Approximate values: calculated results with some random noise added.

Note on interstitial Cu diffusion in polar orthorhombic HfO₂ (q = +2, unpaired electrons: 1): migration barrier along [0 0 1] with approximate DFT (r2SCAN) is about 2.7 eV.
This section concerns interstitial H diffusion in α-quartz GeO₂ (q = +1), whose migration barrier for 3D diffusion in approximate hybrid DFT (HSE06) is about 0.0 eV.
If you need the migration barrier for 3D diffusion for interstitial Fe diffusion in zincblende BN (q = 0, unpaired electrons: 2), approximate hybrid DFT (HSE06) gives 1.23 eV.
When La migration by the vacancy mechanism in SnO2 (P42/mnm, rutile, on Sn's site, paired with a vacancy of Sn, charge -5) (remark: The guest and the vacancy have formal charges of one sign, so they may repel, and be kept together only by the definition) is treated with approximate DFT (r2SCAN), the migration barrier along [0 0 1] is 3.63 eV.
The approximate DFT (r2SCAN) value of the migration barrier for 3D diffusion for interstitial Hf diffusion in rhombohedral LaAlO₃ (q = +4) (remark: In r2SCAN a form with the displaced host atom further from the guest, or the host further rearranged, lies up to 0.5 eV below the lowest compact form) is about 3.24 eV.
Estimated migration energy in the (1 1 0) plane for Ge-vacancy-assisted migration of Ge-site Y in rutile GeO₂ (q = -5) (remark: The guest and the vacancy have formal charges of one sign, so they may repel, and be kept together only by the definition) (approximate DFT (r2SCAN)): about 2.8 eV.
The approximate DFT (r2SCAN) prediction for the migration energy in the (1 0 0) plane of interstitial Li diffusion in monoclinic HfO₂ (q = +1) is 1.12 eV.
For interstitial Mg diffusion in 4H-SiC (q = +2), the migration energy in the (0 0 1) plane expected from approximate hybrid DFT (HSE06) is 2.4 eV.
In the approximate DFT (r2SCAN) description of Ti-vacancy-assisted migration of Ti-site Zn in C54 TiSi₂, the migration barrier along [1 0 1̄] is 4.2 eV.
Entry for interstitial Cl diffusion in zincblende CdTe (q = +1): approximate DFT (r2SCAN) migration barrier for 3D diffusion = about 1.2 eV.
In this work, the migration energy in the (0 0 1) plane for Ti migration by the vacancy mechanism in La2O3 (P-3m1, hexagonal, on La's site, paired with a vacancy of La, charge -2) at the approximate hybrid DFT (HSE06) level is 1.71 eV.
Approximate hybrid DFT (HSE06) | Br migration by the interstitial mechanism in Ge (Fd-3m, diamond-cubic, charge +1) | migration barrier for 3D diffusion | about 1.17 eV
Note that the approximate DFT (r2SCAN) migration barrier for 3D diffusion for Ge-vacancy-assisted migration of Ge-site Ga in diamond-cubic Ge (q = -2, unpaired electrons: 1) (remark: The final single points moved r2SCAN's barrier by -0.14 eV, so it depends on the k-points, or on which electronic state a run finds; At the lowest form or the saddle a carrier is only weakly bound, and spreads over much of the supercell; The program warned of excitonic_instability at the lowest form or on the highest hop, so an electronic state may not be the lowest) is 0.7 eV.
We report the approximate DFT (r2SCAN) migration barrier along [0 0 1] for Cr migration by the interstitial mechanism in Al2O3 (R-3c, corundum, charge +3, unpaired electrons: 3) (remark: 1 of the search's elastic bands or relaxations gave no result, which could hide a lower path) as about 3.3 eV.
Within approximate DFT (r2SCAN), the migration barrier along [0 1 1] for Ag migration by the vacancy mechanism in TiSi2 (Fddd, C54, on Ti's site, paired with a vacancy of Ti) comes to about 4.55 eV.
For a system consisting of interstitial Al diffusion in zincblende GaSb (q = +1), the approximate DFT (r2SCAN) migration barrier for 3D diffusion is about 1.89 eV.
